# Machine-learning estimates for materials that may not exist

When CdInGaSnP4 in I-4, No. 82 (temperature: 300) is calculated with ML-r2SCAN+rVV10, the mean lattice thermal conductivity with one isotope of each element at 300 K by the Boltzmann equation in r2SCAN is 25.3 W/(m K).

When La2NbVO8 in P2/m, No. 10 (temperature: 300) is calculated with ML-r²SCAN, the mean lattice thermal conductivity with one isotope of each element at 300 K by the Boltzmann equation in r2SCAN is 2.10 W/(m K).

When Mg4Ta2O9 in P-3c1 (at 300 K) is calculated with ML-r²SCAN, the isotopically pure lattice thermal conductivity is 8.0 W/(m K).

When Zn2MoO4 in P4122, No. 91 (at 300 K) is calculated with ML-r2SCAN+U, the isotopically pure lattice thermal conductivity is 5.1 W/(m K).

When Ca2ZnBiP in P21/m, No. 11 (at 300 K) is calculated with ML-r2SCAN+rVV10, the isotopically pure lattice thermal conductivity is 1.71 W/(m K).

When Mg3CoAg2SnS7 in I-4 (at 300 K) is calculated with ML-r²SCAN, the isotopically pure lattice thermal conductivity is 2.38 W/(m K).

We ran ML-r²SCAN on ZnB2S4 in I-4 (temperature: 300) and found that its mean lattice thermal conductivity with one isotope of each element at 300 K by the Boltzmann equation in r2SCAN is 19.6 W/(m K).

We ran ML-r²SCAN on HfSn2F8 in C2/m (at 300 K) and found that its isotopically pure lattice thermal conductivity is 1.07 W/(m K).

We ran ML-r²SCAN on Sr3CaPt4O12 in Pm, No. 6 (at 300 K) and found that its isotopically pure lattice thermal conductivity is 8.8 W/(m K).

We ran ML-r2SCAN+rVV10 on CoSb4Te7 in P312, No. 149 (at 300 K) and found that its isotopically pure lattice thermal conductivity is 1.28 W/(m K).

When BaHo2ZnO5 in R3, No. 146 (at 300 K) is calculated with ML-r²SCAN, the isotopically pure lattice thermal conductivity is 2.78 W/(m K).

When TmYO2Cl2 in P3m1, No. 156 (temperature: 300) is calculated with ML-r2SCAN+D4, the mean lattice thermal conductivity with one isotope of each element at 300 K by the Boltzmann equation in r2SCAN is 12.5 W/(m K).

We ran ML-r²SCAN on BaAlGaSnO6 in Pmc21, No. 26 (at 300 K) and found that its isotopically pure lattice thermal conductivity is 4.0 W/(m K).

We ran ML-r2SCAN+rVV10 on ZnBe3Se4 in Cmcm, No. 63 and found that its mean lattice thermal conductivity with one isotope of each element at 300 K by the Boltzmann equation in r2SCAN is 25.1 W/(m K).

We ran ML-r²SCAN on MgZnP5 in P41, No. 76 (temperature: 300) and found that its mean lattice thermal conductivity with one isotope of each element at 300 K by the Boltzmann equation in r2SCAN is 6.0 W/(m K).

When Be2GePbN4 in P-6m2, No. 187 (temperature: 300) is calculated with ML-r2SCAN+rVV10, the mean lattice thermal conductivity with one isotope of each element at 300 K by the Boltzmann equation in r2SCAN is 22.2 W/(m K).

We ran ML-r²SCAN on LiZnAs in P4/nmm, No. 129 (at 300 K) and found that its isotopically pure lattice thermal conductivity is 3.5 W/(m K).

We ran ML-r²SCAN on MoO2Cl2 in C2/m, No. 12 (temperature: 300) and found that its mean lattice thermal conductivity with one isotope of each element at 300 K by the Boltzmann equation in r2SCAN is 2.59 W/(m K).

We ran ML-r²SCAN on MgPt3O6 in Cmmm, No. 65 (at 300 K) and found that its isotopically pure lattice thermal conductivity is 32.1 W/(m K).

When Mn2GeO4F2 in Pnma is calculated with ML-r²SCAN, the mean lattice thermal conductivity with one isotope of each element at 300 K by the Boltzmann equation in r2SCAN is 7.2 W/(m K).

When NiSr2O3 in Pnma is calculated with ML-r²SCAN, the mean lattice thermal conductivity with one isotope of each element at 300 K by the Boltzmann equation in r2SCAN is 5.3 W/(m K).

When CuMg2Nb2O8 in C2/c, No. 15 (at 300 K) is calculated with ML-r2SCAN+U, the isotopically pure lattice thermal conductivity is 5.2 W/(m K).

We ran ML-r2SCAN+rVV10 on Ca9Sn4Te13 in P1, No. 1 (temperature: 300) and found that its mean lattice thermal conductivity with one isotope of each element at 300 K by the Boltzmann equation in r2SCAN is 1.27 W/(m K).

When Rb6CaY2USn2Te12 in P21, No. 4 (temperature: 300) is calculated with ML-r2SCAN+rVV10, the mean lattice thermal conductivity with one isotope of each element at 300 K by the Boltzmann equation in r2SCAN is 0.53 W/(m K).